Estimates for ideal, clean interfaces

Pm-3m LaPd3(100) on I-42d MgSiAs2(001) by ML-predicted r2SCAN+rVV10 (remark: this method failed a lab check: work of separation) -> work of separation (WoS) 2.7 J/m^2
Fd-3m MgCu2(111) on F-43m AlSb(111)A by ML-predicted r2SCAN+rVV10 (remark: this method failed a lab check: work of separation) -> work of separation (WoS) 1.81 J/m^2
cubic NbC(100) on a rhombohedral BaGeF₆(101̄0) substrate by ML-predicted r2SCAN+rVV10 (remark: this method failed a lab check: work of separation) -> work of separation (WoS) 0.68 J/m^2
orthorhombic Pd₇Se₄(010) on an orthorhombic NiSi(001) substrate by ML-predicted r2SCAN+rVV10 -> work of separation (WoS) 2.81 J/m^2
hexagonal V₂AlC(0001) on a rhombohedral Y₂C(101̄4) substrate by ML-predicted r2SCAN+rVV10 -> work of separation (WoS) 2.95 J/m^2
Cmcm SrSn(010) on P63/mmc Tb(10-11) by ML-predicted r2SCAN+rVV10 -> work of separation (WoS) 1.17 J/m^2
Fm-3m CdF2(111) on I41/amd ScPO4(100) by ML-predicted r2SCAN+rVV10 -> work of separation (WoS) 0.95 J/m^2
orthorhombic LaYO₃(110) on an orthorhombic OsP₂(001) substrate by ML-predicted r2SCAN+rVV10 -> work of separation (WoS) 1.6 J/m^2